Sn (space group I4_1/amd), isolated Sc solute atom; ML-r2SCAN; dissolution energy from the elemental solute: -0.62 eV
OsAl2(001)/strontium metaantimonate (10-12) interface; ML-r2SCAN+rVV10 (remark: this method failed a lab check); work of separation per unit area: 2.98 J/m^2
amorphous Ti38Zr29W33; ML-r2SCAN (remark: a learned potential made the glass; the modulus is about 15% above a fully relaxed glass's); elastic modulus: 94 GPa
Nb3GaC2 (space group P6_3/mmc), (0001) face; ML-r2SCAN; work function: 4.53 eV
amorphous S61B29Pb10 oxide; ML-r2SCAN (remark: a learned potential made the glass); low-frequency dielectric constant: 6.60
BaSiN2 (space group P21/c), interstitial Si; ML-HSE06 (remark: further charges may be stable); (+1/0) charge transition level above the VBM: 2.37 eV
niobium arsenide (001)/MnIr(110) interface; ML-r2SCAN+rVV10 (remark: this method failed a lab check); work of separation per unit area: 4.77 J/m^2
Ga24ZrSi5O48 (space group P2/m); ML-G0W0 with spin-orbit coupling; predicted band gap: 5.33 eV
YF3 (space group P63/m), F vacancy; ML-r2SCAN with HSE06 band edges (remark: further charges may be stable); (0/−1) charge transition level above the VBM: 8.49 eV
Li4PbMg2SnS8 (space group P21/m); ML-r2SCAN+rVV10; modulus of elasticity in shear: 28.8 GPa
VSn2Ru4Pt (space group P63mc); ML-r2SCAN; modulus of elasticity in shear: 80 GPa
La8Nb10Fe2Ge15 (space group Pm); ML-PBEsol; E_f: -0.64 eV per atom
glassy Zr27.2Mg5.1Lu4O59.8N3.8; ML-r2SCAN (remark: a learned potential made the glass); low-frequency dielectric constant: 22.2
Zr6OP5 (space group C2/m), neutral vacancy on the P sublattice (V_P), P-rich; ML-r2SCAN; defect formation enthalpy ΔHf: 3.53 eV
lanthanum gallate/calcium metagermanate interface on a (001) LaAlO3 substrate; an ML model of a dielectric-dependent hybrid + spin-orbit coupling (remark: this method failed a lab check); electron barrier from LaGaO3 into CaGeO3: -1.73 eV
CdSiN2 (space group P41212); ML-HSE06; predicted band gap: 2.76 eV